Neither calculated nor measured, every value below is a machine-learned model's estimate of what the named method would find. Some random noise has been added.

The entry for Be occupying one Si site at the plane of contact between La2Ni3 and Si(110) (remark: an idealized interface) records the estimated DFT-r2SCAN dopant segregation energy (best interface site relative to the semiconductor interior, negative if the interface is preferred) as about -1.4 eV.
Estimated DFT-HSE06 predicts the binding energy (positive if they attract) (between neutral defects) for a substitutional Cu impurity adjacent to Zr at an interstitial site in diamond cubic Si to be 2.7 eV.
Using estimated r²SCAN+rVV10, we find that the work of separation (relaxed separated slabs minus the joined interface, per unit area, with the impurity on its preferred side) for a film of Ag(111) on rutile-structured RuO2(110) with H at 3.4 atoms per nm² at the interface (remark: this method has passed no lab check, and failed one on pairs that react) is 1.2 J m-2.
Evaluating the interfacial work of separation (both surfaces relaxed, impurity retained by the one that binds it more strongly) for Pd(001)/delafossite-structured PtCoO2(01-12) with H impurities at 8.7e14 cm⁻² between film and substrate (remark: not checked against measurements) with estimated DFT-r2SCAN gives 1.5 J m-2.
If you need the E_bind (energy cost of separating the pair) for neutral defects for the Re_Ge-V_Si associate in zinc-blende Si0.5Ge0.5 (an ordered alloy), estimated DFT-HSE06 gives about 1.82 eV.
For reference, the estimated r²SCAN+rVV10 relaxed adhesion energy (work per area to split the interface, minimized over which surface keeps the impurity) for Ag(001) deposited over 4.6e14 atoms/cm² of B on tugarinovite-structured WO2(111) (remark: this method has passed no lab check, and failed one on pairs that react) is 1.59 J m-2.
Going by estimated DFT-r2SCAN, the segregation energy (final minus initial energy as the dopant leaves the semiconductor interior for the best interface site) for an extra vanadium atom between lattice sites at the plane of contact between Sr and Si(110) (remark: an idealized interface) should be -1.5 eV.
In estimated DFT-r2SCAN, the relaxed separation work associated with Hf(0001) bonded to Fe2P-structured Pd2Si(11-21) with an amount of Ti equivalent to 0.25 ML in between (remark: not checked against measurements) is about 3.2 J m-2.
